# Properties predicted by machine learning for known or invented materials (not simulated directly)

With ML-r²SCAN shifted to the HSE06 gap, we obtain for Ba6V3SbO16 (R3m) a direct absorption onset at α = 1 μm⁻¹ of 5.04 eV.
Calculations on orthorhombic Sr2CaGaN3 (#44) with ML-r2SCAN yield a dE_g/dP of 28 meV/GPa.
Calculations on tetragonal Al2GeS (#122) with ML-r2SCAN yield a stiffness coefficient c13 of 53 GPa.
With ML-r2SCAN, we obtain for Sr3Pd4Ag4 (Immm) a ρ × λ (worst axis) of 30.8 ×10⁻¹⁶ Ω m².
With ML-r²SCAN + spin-orbit coupling, we obtain for monoclinic C11H21PPd7 (#4) a CB spin splitting of 0.5 meV.
With ML-r2SCAN, we obtain for monoclinic Li2CeSbSe4 (#10) an estimated minimum direct band gap of 0.52 eV.
Calculations on orthorhombic ScGa3N4 (#31) with ML-r2SCAN yield an E_coh of 4.90 eV per atom.
Calculations on monoclinic Ca2YRuS6 (#14) with ML-r²SCAN+U and HSE06 yield a band center of the strongest IR absorption of 252 cm-1.